Surrogate-model predictions

formula & theory & remark & ideal work of separation (W_sep) [J/m2] \\
\hline
P6322 Ni3N(0001) on I-42m Cu2WS4(001) & surrogate r²SCAN+rVV10 & this method failed a lab check: work of separation & 1.71 \\
AuZn(110) on barium peroxide (110) & surrogate r²SCAN+rVV10 & this method failed a lab check: work of separation & 0.88 \\
YPd3(100) on Pd13Te3(100) & surrogate r²SCAN+rVV10 & - & 3.27 \\
SRO(010) on strontium pyrotantalate (010) & surrogate r²SCAN+rVV10 & this method failed a lab check: work of separation & 1.43 \\
NbAu2(11-20) on zirconium monotelluride (11-20) & surrogate r²SCAN+rVV10 & - & 2.23 \\
ε-GaSe(0001) on aluminum arsenate (0001) & surrogate r²SCAN+rVV10 & - & 0.29 \\
iridium monosilicide (010) on molybdenum disilicide (101) & surrogate r²SCAN+rVV10 & - & 3.64 \\
silver(100) on trititanium aluminide (10-10) & surrogate r²SCAN+rVV10 & - & 2.92 \\